Values estimated by a neural network for materials that may not exist

At the ML-DFT-r2SCAN level, Sc6MnPt5 (Immm, No. 71) shows an ωp of 4.8 eV.
At the ML-DFT-r2SCAN level, amorphous Al-Hf-O-N (cation ratio Al:Hf = 78:22, N/(N+O) = 0.25) (remark: a learned potential made the glass) shows a DC dielectric constant of 12.
At the ML-HSE06 + spin-orbit coupling level, In0.5625Al0.1875Ga0.25As/CdS on In0.6875Al0.3125As(001) (remark: this method failed a lab check) shows a barrier height for electrons going from In0.5625Al0.1875Ga0.25As to CdS of 0.0 eV.
At the ML-DFT-r2SCAN level, Sr2Y2O5 (P-3m1, No. 164) shows a hole mass of 2.0 m_e.
At the ML model of a dielectric-dependent hybrid + spin-orbit coupling level, the La0.5Bi0.5LuO3–PbZrO3 heterointerface on a (001) SrTiO3 substrate (remark: this method failed a lab check) shows a barrier height for electrons going from La0.5Bi0.5LuO3 to PbZrO3 of -0.8 eV.
At the ML-DFT-r2SCAN level, Mn2Cu3Ge (P21, No. 4) shows a predicted band gap of 0.0 eV.
According to an ML model of a dielectric-dependent hybrid + spin-orbit coupling, the BaHf0.25Ti0.75O3–CaHfO3 heterointerface on a (001) LaSc0.25In0.75O3 substrate (remark: this method failed a lab check) has a barrier height for electrons going from BaHf0.25Ti0.75O3 to CaHfO3 of 2.7 eV.
At the ML-DFT-r2SCAN level, ordered RhIn0.5Ga0.5 (P4/mmm, No. 123) shows a bulk modulus K of 189 GPa.
According to ML-DFT-r2SCAN, Ba5PbO6 (C2/m, No. 12) has a hole mass of 1.7 m_e.
According to an ML model of a dielectric-dependent hybrid + spin-orbit coupling, the La0.5Bi0.5InO3–BaZr0.5Ge0.5O3 heterointerface on a (001) SrTiO3 substrate (remark: this method failed a lab check) has a barrier height for electrons going from La0.5Bi0.5InO3 to BaZr0.5Ge0.5O3 of 1.1 eV.
At the ML-DFT-r2SCAN level, the (100) BiAl3O6 surface (Pna21, No. 33) shows a γ_surf of 1.2 J/m^2.
At the ML-DFT-r2SCAN level, Sc3Pd6Al2 (Im-3m) shows an ωp of 2.9 eV.
According to ML-DFT-HSE06, Be incorporated on the C sublattice (Be_C) in C15H12N2O6 (P-1, No. 2) (remark: further charges may be stable) has an E(+1/0) - E_VBM of 0.5 eV.
At the ML-r²SCAN with hybrid band edges level, an a-GeO2/AlGaAs2 stack (remark: a learned potential made the glass; this method failed a lab check) shows a conduction band discontinuity (GeO2 relative to AlGaAs2) of 0.2 eV.
According to an ML model of a learned potential, amorphous As7Ga10Si8Se33Te42 has a mass per unit volume of 4.7 g/cm³.
At the ML-DFT-HSE06 level, C7H13Cl2Mo2NO6 (P-1) shows a predicted band gap of 3.3 eV.